Learned estimates of DFT results for possibly hypothetical materials

We ran ML-DFT-r2SCAN on AuRh2S4 (Fd-3m, cubic) and found that its 550 nm reflectance is 44.0 %.
We ran ML-DFT-HSE06 on Bi2Sn2O5 (P2_1/c, monoclinic) and found that its predicted minimum direct band gap is 2.10 eV.